amorphous As23Si16Sc10Te39Se12
functional: ML-r²SCAN+D3
remark: a learned potential made the glass
formation energy: -0.2 eV/atom

a-Si0.78Mg0.14Sc0.08OxNy (N/(N+O) = 0.21)
functional: ML-r²SCAN
remark: a learned potential made the glass
formation energy: -2.5 eV/atom

a-Si0.6Al0.34Ti0.06OxNy (N/(N+O) = 0.09)
functional: ML-r²SCAN
remark: a learned potential made the glass
formation energy: -2.8 eV/atom

a-Ga60Sb4Se36
functional: ML-r²SCAN+D3
remark: a learned potential made the glass
formation energy: -0.4 eV/atom

amorphous As10S90
functional: ML-r²SCAN+D3
remark: a learned potential made the glass
formation energy: 0.0 eV/atom

a-Mg0.41Si0.31Ta0.16Al0.12O1.61
functional: ML-r²SCAN
remark: a learned potential made the glass
formation energy: -3.0 eV/atom

a-As20Sb23Se33Te24
functional: ML-r²SCAN+D3
remark: a learned potential made the glass
formation energy: 0.0 eV/atom

amorphous Y64Ti28Si8 oxide
functional: ML-r²SCAN
remark: a learned potential made the glass
formation energy: -3.4 eV/atom

amorphous Si35Ta35La30 oxynitride with 10% N
functional: ML-r²SCAN
remark: a learned potential made the glass
formation energy: -3.0 eV/atom

a-Si0.92Ta0.08OxNy (N/(N+O) = 0.12)
functional: ML-r²SCAN
remark: a learned potential made the glass
formation energy: -2.6 eV/atom

a-Ge24Sb7Se69
functional: ML-r²SCAN+D3
remark: a learned potential made the glass
formation energy: -0.2 eV/atom

a-As20Ge8S50Sb22
functional: ML-r²SCAN+D3
remark: a learned potential made the glass
formation energy: -0.1 eV/atom

a-Ge28Sb14Se47Si11
functional: ML-r²SCAN+D3
remark: a learned potential made the glass
formation energy: -0.1 eV/atom

a-Ge16Se54Te30
functional: ML-r²SCAN+D3
remark: a learned potential made the glass
formation energy: 0.0 eV/atom

a-Sb9Se91
functional: ML-r²SCAN+D3
remark: a learned potential made the glass
formation energy: 0.1 eV/atom

a-Ge31S51Sb12Se6
functional: ML-r²SCAN+D3
remark: a learned potential made the glass
formation energy: -0.2 eV/atom